{"formula": "PdAu5P", "sg": "P4/mmm", "xc": "ML-r2SCAN meta-GGA", "reflectance (550 nm) [%]": 55.6}
{"formula": "Tb2NiGe5Rh8", "sg": "No. 215", "xc": "ML-r2SCAN meta-GGA", "interband ε2 (0.5 eV)": 56}
{"formula": "SrLaAgTe3", "sg": "No. 63", "xc": "ML-r2SCAN+rVV10 shifted to the HSE06 gap", "efficiency of an ideal solar cell 0.5 μm thick by direct absorption [%]": 15.9}
{"formula": "PbCdMnCl6", "sg": "No. 163", "xc": "ML-r2SCAN+U+rVV10", "net magnetic moment [μB per atom]": 0.000}